Estimates, from a fitted model

# ML-estimated fundamental gap [eV]; ML-estimated θ_D [K]; ML-estimated energy of formation [eV per atom]
Na2Mg(MoO4)2 [P-1], 4.11 378 -2.29
Mg0.95Cd0.05Ga2S4, 3.55 322 -1.15
Ag2Se4SiSr, 1.60 183 -0.85
Ca5O1.6S6.4, 2.59 349 -2.02
Ba2MgSe3, 3.11 215 -2.05
Rb2NaGdCl6 (rubidium sodium gadolinium chloride), 5.82 200 -2.43
AlTlGeS4, 2.83 215 -0.81
Mn2Co2Ir6PtSe18, 0.44 226 -0.45
CoBi4Te4PbS4, 0.23 167 -0.29
NaCdCl3 (sodium cadmium chloride) [C2221, orthorhombic], 5.14 200 -1.64
InSb3Ga2, 0.47 242 -0.18
MoN2 (molybdenum nitride), 1.54 745 -0.25
Ti0.939V0.0071P0.0819O1.972, 3.21 628 -3.23
Sm3GaS6, 2.65 291 -2.01
CoC2N2O2, 3.86 350 -0.49
FeSn4As1.65Br4.35, 1.34 171 -0.54